Estimates, from a fitted model

Each compound, then its ML-estimated average atomic volume [Å³ per atom]
As7GaIn4Na6 is 25.0
Sr2Nb2Fe2PdO11 is 12.15
gallium indium phosphide (Ga0.95In0.05P) (F-43m, no. 216) is 20.6
Ba2CaP2O8 is 13.90
RbHgB3S3O3 is 19.43
Sr4AlGeNO8 is 14.18
barium yttrium silver sulfide (BaYAgS3) is 24.1
Na15In4RuRh8 intermetallic is 21.7
Cs3SmMn3P3O15 is 15.66
AlH5Cl3NO5 is 13.46
La2SeF4 is 16.92
NaPrSb2H2O8 is 11.97
europium aluminum silicide (Eu2Al5Si4) is 21.5
Zn2Cr2Ag2PtF16 is 13.04
Sr3SiCo2As2O12 is 13.28
Sc3Zn2Se5Cl3O17 is 15.69
K2Cs2H6Sb2O3F10 is 15.39
K6Na2MnH24S6O36 is 11.45
RhBr is 21.3
lead scandium niobium oxide (Pb2Sc0.9Nb1.1O6) is 13.63
K3Na6CeB3O11 is 13.79
Sr2Fe0.3Mn2.7Sb2O2 is 19.90
Be3PdN is 9.17
Y6Mn3CuH6O19 is 10.56